Compound, Symmetry, System, Functional, Ionization potential [eV]
La3NbO7(01-1), P-1, from the bulk band edges, ML-hybrid DFT (HSE06), 6.71